Properties predicted by machine learning:

With ML-HSE06, we obtain for Zn3SbP (P4_2/nmc, #137) an estimated bandgap energy of 0.45 eV.
Calculations on Sb2O2(C2O4) (C2/m, #12) with ML-HSE06 yield an estimated bandgap energy of 3.29 eV.
Calculations on gallium tin oxide (Ga2Sn2O5) (Pnma, #62) with ML-DD-r²SCANH with spin-orbit coupling yield an estimated bandgap energy of 3.12 eV.
With ML-HSE06, we obtain for thallium neptunium oxide (TlNp3O9) (P6/mmm, #191) an estimated bandgap energy of 2.20 eV.
Calculations on K12FeO7 (P4/mmm) with ML-HSE06 yield an estimated bandgap energy of 1.79 eV.
Calculations on Ca2Al2GeO7 (C2/m, #12) with ML-HSE06+D3 yield an estimated bandgap energy of 5.67 eV.
Calculations on B5As3O3 (Cc, #9) with ML-HSE06 yield an estimated bandgap energy of 2.03 eV.
With ML-HSE06, we obtain for lithium vanadium copper oxide (Li2VCu5O8) (I4/m, #87) an estimated bandgap energy of 1.83 eV.
Calculations on Cs4NaAgRh2Br12 (F222, #22) with ML-HSE06 yield an estimated bandgap energy of 2.27 eV.
With ML-HSE06, we obtain for CuNiAs2O7 (P-1) an estimated bandgap energy of 3.81 eV.
Calculations on V3(BF4)F2 (Cmcm) with ML-HSE06 yield an estimated bandgap energy of 2.84 eV.
Calculations on rubidium strontium telluride (Rb2Sr8Te9) (R-3m, #166) with ML-HSE06 yield an estimated bandgap energy of 2.44 eV.
With ML-HSE06, we obtain for KRbCu2F6 (Fm-3m) an estimated bandgap energy of 3.65 eV.
Calculations on strontium molybdenum oxide (SrMoO4) (I4_1/amd, #141) with ML-HSE06 yield an estimated bandgap energy of 5.44 eV.
Calculations on sodium bismuth indium selenide (Na2BiInSe4) (P2/m, #10) with ML-HSE06 yield an estimated bandgap energy of 1.37 eV.
With ML-DD-r²SCANH with spin-orbit coupling, we obtain for K2SnSe2O6 (P-3, #147) an estimated bandgap energy of 5.70 eV.